ML-DFT-r2SCAN predicts that N7 Zr8 in Fm-3m has an incompressibility of 237 GPa.

ML-r2SCAN on a learned potential's paths predicts that interstitial germanium diffusion in CrSi2-type NbGe2 (path: the easiest) has a migration energy ΔEm of 0.25 eV.

ML-r2SCAN+rVV10, without spin-orbit coupling, over all directions gives K4RbZr2Cu3Te8 in Cc a CBM effective mass of 1.67 m0.

ML-r2SCAN with hybrid band edges gives the amorphous Hf0.7Sn0.3O2–GaN interface (remark: a learned potential made the glass; this method failed a lab check) a CBO (barrier for electrons) of 0.61 eV.